Machine-learning estimates, not calculations

At the ML-r2SCAN+rVV10 level, Fm-3m Co(100) on Pnma CaSnO3(010) (remark: this method failed a lab check: work of separation) shows a work of separation of 2.3 J/m².